Formula; Space group; System; Theory; Remark; Result
Zr₅Rh₄Au; P4/mmm; -; ML-r2SCAN meta-GGA; -; shear modulus 30.8 GPa
Ba₂(GeN₂)BrCl; Cm; -; ML-r2SCAN+rVV10; -; electron effective mass 0.48 m_e
Ga₀.₂₅In₀.₇₅P/Ga₀.₅In₀.₅P interface on Si₀.₅Ge₀.₅(110); -; -; ML-HSE06+SOC; this method failed a lab check; hole barrier from the first layer into the second 0.14 eV
CaCoSi₃; I4mm; (103) face; ML-r2SCAN meta-GGA; -; surface energy 1.25 J/m2
HLa₂AgO₂Se₂; P4̄m2; -; ML-r2SCAN meta-GGA; -; formation energy -2.20 eV/atom
TiV₃O₈; P1̄; -; ML-r2SCAN+U; without LO-TO splitting; highest zone-center phonon 867 cm-1
RbB4H5; P41212; -; ML-r2SCAN meta-GGA; -; electron effective mass 0.89 m_e
Sr₀.₅Pb₀.₅Zr₀.₇₅Sn₀.₂₅O₃/Sr₀.₅Ba₀.₅HfO₃ interface on KTaO₃(001); -; -; an ML model of a dielectric-dependent hybrid+SOC; this method failed a lab check; electron barrier from the first layer into the second 0.62 eV
a-Nb₀.₇Ti₀.₃O₂.₃₅/GaN; -; -; ML-r2SCAN with hybrid band edges; "a learned potential made the glass; this method failed a lab check"; electron barrier 0.75 eV
Ba₇Sr₂Mg₃Zn₂₁Ag₃; Pm; -; ML-r2SCAN meta-GGA; -; plasma frequency 2.58 eV
La₁₄MgBi; P4/mmm; (101) face; ML-RPBE; -; adsorption energy of S by RPBE -3.48 eV
RbAlFe₃F₁₂; P2₁3; -; ML-r2SCAN+U and HSE06; -; electronic permittivity 2.27
Pa2SeS3I2; C2/c; -; ML-r2SCAN+rVV10; -; bulk modulus 31.9 GPa
Na₂MnTcO₆; I4₁22; -; ML-HSE06 hybrid DFT; -; predicted band gap 1.42 eV
Ba₂ZnN₂; I4/mmm; point defect Ga_Zn, under the most favorable growth conditions for the defect; ML-r2SCAN with HSE06 band edges; further charges may be stable; formation energy with Fermi level in mid gap 0.83 eV
SiO2; C2221; N on O's site; ML-r2SCAN with HSE06 band edges; further charges may be stable; transition level above valence band (+1/0) 1.22 eV
Nb₃Co₂Au₃; P4mm; (110) face; ML-r2SCAN meta-GGA; -; adsorption energy of H2O by r2SCAN -0.86 eV
CuMg₁₄AlO₁₆; P4/mmm; vacancy-mediated Al self-diffusion, ion charge: 2, path: the easiest; ML-r2SCAN on a learned potential's paths; -; migration barrier 2.38 eV
MnCoSb₂Au; Cm; -; ML-r2SCAN meta-GGA; -; shear modulus 34.6 GPa
Co₂GeSn; P2₁/c; -; ML-r2SCAN meta-GGA; -; formation energy 0.02 eV/atom
Zr₆MnIrPt; P4mm; -; ML-r2SCAN meta-GGA; -; resistivity at 300 K 43.4 μΩ cm
In0.5625Ga0.4375As/InAs0.8125P0.1875 on InSb(001); -; -; ML-HSE06+SOC; this method failed a lab check; hole barrier from the first layer into the second 0.18 eV
WY on amorphous Al2O3; -; -; ML-r2SCAN meta-GGA; "a learned potential made the glass; this method failed a lab check"; effective work function 3.37 eV
Zr3C; Immm; (112) surface; ML-r2SCAN+rVV10; -; surface energy 2.02 J/m2
Gd3Ga5SiO14; P3; -; ML-r2SCAN meta-GGA; -; hole mass 8.3 m_e
ZrAg on BP(110); -; -; ML-r2SCAN meta-GGA; -; interface energy 0.24 J/m²
LaY₄Al; P4/mmm; -; ML-r2SCAN meta-GGA; -; predicted band gap 0.00 eV
Ba₃ScN₃; P6₃/m; -; ML-r2SCAN meta-GGA; -; electron effective mass 0.51 m_e
Na₁₁AsSi₁₂O₁₂N₁₂; P1; -; ML-HSE06 hybrid DFT; -; predicted band gap 4.22 eV
C6H4K2N8; Pna21; -; ML-r2SCAN+rVV10; -; formation energy -0.08 eV/atom
Sc₂Zr₄GaC₄Br; P6₃/mmc; -; ML-r2SCAN meta-GGA; -; predicted band gap 0.00 eV
double-layer CoCl₂; -; -; ML-r2SCAN+rVV10; this method failed a lab check; work of separation 0.207 J/m²